ML estimates for known or invented materials:

Calculations on Y2Al4ReMo [R3m] with ML-r²SCAN yield a states at the Fermi level of 0.557 per eV per atom.

With ML-r²SCAN, we obtain for SrIn4Ag3 [P4/mmm] a highest plasma frequency of 6.43 eV.

With ML-r²SCAN, we obtain for Ti$_{3}$Zn$_{2}$Ga [P4/mmm, tetragonal] an absorption of a small sphere in water (700 to 1350 nm) of 6.08 μm²/μm³.

Calculations on SrMg$_{3}$Hg$_{2}$Se$_{3}$S$_{3}$ [I$\bar{4}$2m, tetragonal] with ML-r²SCAN+rVV10 and r²SCAN yield a largest harvesting figure of 2.71 GPa.

With ML-r²SCAN shifted to the HSE06 gap + spin-orbit coupling, we obtain for ordered Na$_{0.5}$Li$_{0.5}$SrSbSe$_{1.5}$S$_{1.5}$ [P2$_{1}$/m, monoclinic] an onset of direct absorption at 10 per μm of 2.20 eV.

With ML-r²SCAN, we obtain for Sr$_{4}$Hf$_{6}$HgS$_{17}$ [Fmmm, orthorhombic] a bulk over shear modulus of 2.35.

With ML-r²SCAN, we obtain for Ta$_{2}$Ru$_{3}$Ga [P4/mmm, tetragonal] a permittivity at 633 nm (ε1) of 17.7.

With ML-r²SCAN, we obtain for HfSc$_{6}$U$_{2}$ [P6/mmm, hexagonal] an interband ε2 (1.5 eV) of 30.1.